Crystal  Symmetry  Method  Elastic stiffness C12 [GPa]
B5Ca10Ni4Pd6Rh20  Pm  ML-r2SCAN  102
Ag4Ca2O2P3  I-4m2  ML-r2SCAN  59
CuF12Sb2  P-1  ML-r2SCAN+rVV10  16
GaSbTi4  P4/mcc  ML-r2SCAN  73